To the reader: each result here is what a machine-learned model estimates the named functional would give, not a calculation or measurement. Some random noise has been added.

For In2O3(01-12) (corundum structure) coated with Co(0001), with F at 11.8 atoms per nm² at the boundary (remark: not checked against measurements), the work of separation after relaxation expected from ML-predicted r2SCAN is about 0.3 J/m².
If ML-predicted r2SCAN+rVV10 is used for rock salt-type ZrN(001) coated with W(110), with 9.5e14 F atoms per square centimetre at the boundary (remark: this method has passed no lab check, and failed one on pairs that react), the resulting work of separation after relaxation is 1.1 J/m2.
Modelling Na(110) on TaN(001) (rock salt structure) with 11.3 atoms/nm² of Al trapped beneath the film (remark: not checked against measurements) with ML-predicted r2SCAN, one finds that the relaxed adhesion energy (work per area to split the interface, minimized over which surface keeps the impurity) is about 0.78 J/m².
The ML-predicted r2SCAN value of the relaxed work of separation for Ag(111) bonded to MoB(110) (α-MoB structure) with Cl at an areal density of 12.5 nm^-2 in between (remark: not checked against measurements) is 1.04 J/m².
The ML-predicted r2SCAN+rVV10 data give the relaxed work of separation (cost per unit area of detaching the film, with the impurity on the more favourable face) for the In(101)/Ta-ended ε-Fe2N-type Ta2N(0001) boundary decorated with 9.1e14 F atoms per square centimetre (remark: this method has passed no lab check, and failed one on pairs that react) as 0.9 J/m².
Estimated relaxed separation work for the Cu(111)/MnP-type NiGe(210) interface after the addition of 7.0 atoms/nm² of Zr (remark: not checked against measurements) (ML-predicted r2SCAN): about 2.3 J/m².
Q: What is the ML-predicted r2SCAN+rVV10 work of separation (relaxed, with the impurity staying on whichever surface gives the lower energy) for anti-CdI2-type Ta2C(01-11) coated with Cr(110), with 5.7 atoms of N per square nanometre at the boundary (remark: this method has passed no lab check, and failed one on pairs that react)? A: about 3.3 J/m2.
Note that the ML-predicted r2SCAN work of separation (relaxed separated slabs minus the joined interface, per unit area, with the impurity on its preferred side) for an interface holding 3.4 H atoms per square nanometre between RuAl(110) and β-YF3-type YF3(111) (remark: not checked against measurements) is 0.39 J/m2.
ML-predicted r2SCAN+rVV10 puts the relaxed work of separation (impurity left on the energetically preferred surface) for the W(110)/rock salt-type ZrC(001) interface with S at 0.92 monolayer coverage (remark: this method has passed no lab check, and failed one on pairs that react) at about 1.41 J/m².
System: β-YF3-type YF3(111) covered first with 5.0 atoms of Zr per square nanometre and then with Ir(111) (remark: not checked against measurements); functional: ML-predicted r2SCAN; relaxed separation work (lower of the values for leaving the impurity on the film or on the substrate): 0.94 J/m².
Entry for Ti-ended 312 MAX-type Ti3SiC2(0001) covered first with 5.3 atoms of S per square nanometre and then with Rh(111) (remark: this method has passed no lab check, and failed one on pairs that react): ML-predicted r2SCAN+rVV10 work of separation = 2.0 J/m2.
Within ML-predicted r2SCAN, the relaxed work of separation (impurity left on the energetically preferred surface) for an overlayer of Ni(001) on N-ended TaN(11-21) (ε-TaN structure) with a sheet density of 1.3e15 B atoms per cm² at the buried interface (remark: not checked against measurements) comes to 2.63 J/m2.
Applied to the Li(110)/ZnO(10-10) (wurtzite structure) boundary decorated with an amount of Ti equivalent to 1.17 ML (remark: not checked against measurements), ML-predicted r2SCAN gives the work of separation after relaxation as 1.5 J/m2.
Modelling the Al(111)/molybdenum disilicide-type MoSi2(001) stack with 9.8e14 B atoms per square centimetre between the layers (remark: this method has passed no lab check, and failed one on pairs that react) with ML-predicted r2SCAN+rVV10, one finds that the relaxed work of separation is 2.8 J/m².
Within the ML-predicted r2SCAN approximation, the relaxed separation work for Os(0001) bonded to β-gallia-type Ga2O3(100) with a sheet density of 1.9e14 O atoms per cm² in between (remark: not checked against measurements) takes the value 0.33 J/m².
At the ML-predicted r2SCAN+rVV10 level, the relaxed work of adhesion for the Rh(001)/spinel-type ZnGa2O4(001) boundary decorated with N impurities at 8.7e14 cm⁻² (remark: this method failed a lab check: a work of adhesion's change between two substrates) is about 0.70 J/m2.
The table lists the ML-predicted r2SCAN interfacial work of separation (both surfaces relaxed, impurity retained by the one that binds it more strongly) for an interface holding Cr impurities at 8.0e14 cm⁻² between Nb(110) and Ta2C(01-11) (anti-CdI2 structure) (remark: not checked against measurements) as 4.38 J/m².
For reference, the ML-predicted r2SCAN relaxed film-substrate work of separation for the Mo(110)/orthorhombic perovskite-type LaScO3(001) interface with 8.6e14 N atoms per square centimetre (remark: not checked against measurements) is 1.3 J/m².
